Machine-learning estimates, not calculations

compound & symmetry & system & theory & result \\
\hline
zinc-blende CdTe & F-43m & I_Te-Re_Cd complex & estimated HSE06 & neutral binding energy 0.34 eV \\
4H-SiC & - & Ga on C's site next to K on Si's site & surrogate HSE06 & binding energy (positive if they attract) (between neutral defects) 2.41 eV \\
monoclinic HfO2 & - & Be on Hf's site next to Mg on Hf's site & ML-estimated HSE06 & equilibrium binding energy at the conduction band's bottom -0.53 eV \\
zinc-blende GaP & F-43m & vacant P site and Sn occupying one Ga site side by side & ML-predicted HSE06 & binding energy at E_F = the conduction band's bottom 1.91 eV \\